Rough figures, taken from calculations and perturbed at random

Task: estimate the approximate HSE06 result for the Li$_{Be}$–V$_{O}$ center in wurtzite BeO (remark: Li_Be–v_O(-3) is lower with its parts further apart).
Answer: (-/3-) charge transition level above the VBM 9.43 eV